Surrogate-model predictions for real and hypothetical materials (not first-principles results):

The (30-1) surface plane of Zr₅GaCN₉ [C2, #5] was studied in ML-r2SCAN+rVV10, where its ionisation energy equals 4.9 eV.

Within ML-r2SCAN+rVV10, non-crystalline zinc hafnium magnesium oxide (Hf/(Zn+Hf+Mg) = 0.32, Mg/(Zn+Hf+Mg) = 0.19) (remark: a learned potential made the glass) is found to have a Young's modulus of 114 GPa.

CuSm₂O₄ [I4/m, #87] was studied in ML-r2SCAN+U, where its B0 equals 150 GPa.

MnMoF₆ [P1, #1] was studied in ML-HSE06, where its ε_inf equals 2.4.

Within ML-r²SCAN, Nb₃Cu₄Si₄ [Immm, #71] is found to have a Drude plasma energy ħΩ_p of 3.2 eV.

Within ML-r2SCAN with HSE06 band edges, a PdSn₄/AlN(000-1) Schottky contact (remark: this method failed a lab check) is found to have an n-type barrier height of 3.0 eV.

the Cu host with Ti solute at T = 500 K was studied in ML-r²SCAN, where its Gibbs free energy of grain boundary segregation equals -0.5 eV.

Within ML-r2SCAN+rVV10, 1L PtTe₂/ZrTe₂ is found to have a work of separation without relaxation of 0.3 J m⁻².

Within ML-r²SCAN, the (010) surface plane of Be₃TaN₂ [Cmcm, #63] is found to have a surface energy γ of 1.5 J m⁻².

Within ML-r2SCAN+rVV10, the interface between Be(0001) and La₂SiO₅(−101) (remark: this method failed a lab check) is found to have an interfacial work of separation of 0.9 J m⁻².

amorphous Ti73B27 was studied in ML-r²SCAN (remark: a learned potential made the glass), where its energy of formation ΔEf equals -0.2 eV atom⁻¹.

Within ML-r²SCAN, SrSb₂P₂Pd₈Ru₂ [P2/m, #10] is found to have a Drude plasma energy ħΩ_p of 3.0 eV.

Within ML-r²SCAN, the (105) surface plane of Ti₃Al₂ [I4/mmm, #139] is found to have a workfunction of 4.3 eV.

The (010) surface of C12F8Ba2O6 [P21/c] (from the bulk band edges) was studied in ML-r2SCAN+rVV10, where its ionisation energy equals 6.3 eV.

Within ML-HSE06, N on O's site in SrCdHf2O6 [Pmc21] (remark: further charges may be stable) is found to have an E(0/−1) - E_VBM of 1.9 eV.

Within ML-r²SCAN, the (100) surface plane of Na₂HgSiSe₂S₂ [C2, #5] is found to have an ionisation energy of 5.3 eV.

Within ML-HSE06 + SOC, the In₀.₁₈₇₅Ga₀.₈₁₂₅As₀.₂₅P₀.₅₆₂₅Sb₀.₁₈₇₅/In₀.₃₁₂₅Ga₀.₆₈₇₅Sb₀.₇₅P₀.₂₅ heterojunction (substrate: GaAs(001)) (remark: this method failed a lab check) is found to have a valence band offset Ev(In₀.₁₈₇₅Ga₀.₈₁₂₅As₀.₂₅P₀.₅₆₂₅Sb₀.₁₈₇₅) − Ev(In₀.₃₁₂₅Ga₀.₆₈₇₅Sb₀.₇₅P₀.₂₅) of -0.8 eV.

Within ML-r²SCAN, dilute-limit Ba incorporation in body-centered cubic W is found to have a solution enthalpy referenced to the pure solute element of 7.3 eV.

The (310) surface of CaTh3As4 [Pm-3m] was studied in ML-r²SCAN, where its workfunction equals 3.1 eV.

S_Se in ScSbSe₃ [P2₁/m, #11] (in the growth limit that most favours this defect) was studied in ML-r2SCAN+rVV10 with HSE06 band edges (remark: further charges may be stable), where its formation energy with the Fermi level at midgap equals 0.0 eV.

Within ML-r²SCAN, YRh5 on ZnS(001) is found to have an interface energy of -0.5 J m⁻².

Within ML-RPBE, the (112) surface of MgZrZn2 [P4/mmm] is found to have a RPBE Ead(CO) of -1.8 eV.

Zr₉TaPd₉Pb₈Bi [P31m, #157] was studied in ML-r²SCAN, where its elastic shear modulus equals 47 GPa.

a Ni₄B₃/GaAs(110) Schottky contact was studied in ML-r²SCAN, where its interface energy equals 1.3 J m⁻².

Within ML-r²SCAN, Co₈Cu₅Ge₁₂P₆Pt₉ [C2/m, #12] is found to have a B0 of 166 GPa.

Within an ML model of the study of a defect (r2SCAN, against HSE06's band edges), Mgᵢ in CuBC₄N₄ [P-43m, #215] (remark: further charges may be stable) is found to have a formation energy of the defect with the Fermi level at mid-gap, under growth conditions that favour it of 4.0 eV.

Tc in Al at 800 K was studied in ML-r²SCAN, where its Gibbs free energy of grain boundary segregation equals -0.3 eV.

Cd3MnFe7GaS16 [C2] was studied in ML-r2SCAN, averaged at 300 K, over all directions, where its direction-averaged hole mass equals 5 m₀.

the SrTiO₃/YAlₓSc₁₋ₓO₃ (x = 0.5) heterojunction (substrate: LaGaO₃(001)) was studied in an ML model of a dielectric-dependent hybrid + SOC (remark: this method failed a lab check), where its conduction band offset Ec(YAl₀.₅Sc₀.₅O₃) − Ec(SrTiO₃) equals 3.0 eV.

The (20-1) surface plane of La₂NiO₅ [C2/c, #15] was studied in ML-r²SCAN, where its ionisation energy equals 5.2 eV.

Within ML-r2SCAN+U, MgV3O7 [Pnma] (remark: without LO-TO splitting) is found to have a highest Γ-point phonon frequency of 1059 cm-1.

Within ML-HSE06, Cs3La3Y2MgTe10 [P21/m] is found to have a predicted band gap of 1.8 eV.